Estimates for ideal, clean interfaces

formula & theory & remark & work of separation [J/m²] \\
\hline
ThOS(001) (P4/nmm) covered by Ni3Ge(100) (Pm-3m) & surrogate r²SCAN+rVV10 & this method failed a lab check: work of separation & 2.43 \\
NiSi2(111) (Fm-3m) covered by Ti5Si3(0001) (P6_3/mcm) & surrogate r²SCAN+rVV10 & - & 3.22 \\
CuGaO2(11-20) (R-3m) covered by Cr(100) (Im-3m) & surrogate r²SCAN+rVV10 & this method failed a lab check: work of separation & 2.22 \\
Ge(100) (Fd-3m) covered by RbHoSe2(11-20) (R-3m) & surrogate r²SCAN+rVV10 & - & 0.91 \\